# Learned estimates of DFT results (not calculations)

amorphous Al42As41Y17 oxynitride with 20% N; ML-r2SCAN meta-GGA (remark: a learned potential made the glass); formation energy -2.44 eV per atom
amorphous Si59La33Al8 oxide; ML-r2SCAN meta-GGA (remark: a learned potential made the glass); formation energy -3.22 eV per atom